Within ML-DFT-r2SCAN, TaCoPd2 [P4/mmm] is found to have a width of the hyperbolic region of 0.000 eV.
Within ML-DFT-r2SCAN, Ca3La9Mg6Sc2Zn4 [P4/mmm] is found to have a width of the hyperbolic region of 0.000 eV.